# A fitted model's guesses for known or invented materials (not simulated directly)

Rb4Cu7Bi3Te8S2 [I-4m2, No. 119] / ML-HSE06 / predicted band gap: 0.66 eV
double-layer Bi2PO5(OH) / ML-r2SCAN+rVV10 (remark: this method failed a lab check) / work of separation W_sep: 0.436 J m-2
Zr2Si on O-terminated diamond(111) / ML-r2SCAN with HSE06 band edges (remark: this method failed a lab check) / n-type SBH: 3.48 eV
Sr4GeI4 [C2/m, No. 12] / ML-r2SCAN+rVV10 / average lattice thermal conductivity κ_L at 300 K without isotope scattering (Boltzmann transport equation, r2SCAN): 1.13 W/(m K)